Within ML-r²SCAN, Ti5Si2Sb (I4/mcm) is found to have a product of resistivity and mean free path of 18.0 ×10⁻¹⁶ Ω m². Within ML-r²SCAN, Ag6MnGeF12 (P1) is found to have a volume scaling exponent of the magnetic moment of -0.04.